Machine-learning estimates, not calculations

| Compound | Space group | System | Theory | Migration barrier [eV] |
|---|---|---|---|---|
| germanium dioxide | P3121 | Pt diffusing interstitially, α-quartz, singly positive | ML-DFT (r2SCAN) | 0.68 |
| Y3Al5O12 | Ia-3d | Br migration by the interstitial mechanism, garnet, charge +1 | surrogate hybrid DFT (HSE06) | 1.05 |
| silicon carbide | P63mc | diffusion of the Fe_C-Va_C complex, 4H, singly positive | estimated DFT (r2SCAN) | 4.04 |
| CdTe | F-43m | Au migration by the interstitial mechanism, zinc-blende, charge +1 | surrogate hybrid DFT (HSE06) | 0.49 |